Rough figures, taken from calculations and perturbed at random

approximate HSE06 predicts that Al on Hf's site next to Y on Hf's site in polar orthorhombic HfO2 (remark: the host may rearrange around Al_Hf–Y_Hf(+2); the host may rearrange around Al_Hf(+1); the host may rearrange around Y_Hf(+1)) has a binding energy (positive if they attract) (Al_Hf(+1) + Y_Hf(+1) → Al_Hf–Y_Hf(+2)) of 1.07 eV.